Ca2Ag2WO6 (P-3m1) | ML-hybrid DFT (HSE06) | predicted least direct gap: 3.50 eV
ZrAl2Cu3Pt (Amm2, #38) | ML-DFT (r2SCAN) | reflectance (650 nm): 55.6 %
Cs2Ni3 (R3m, #160) | ML-r2SCAN+rVV10 (remark: probably metallic, and in good metals electrons carry most of the heat) | minimum lattice thermal conductivity: 0.280 W/(m K)
Tl2BaF4 (Pca21, #29) | ML-DFT (r2SCAN) | predicted least direct gap: 3.80 eV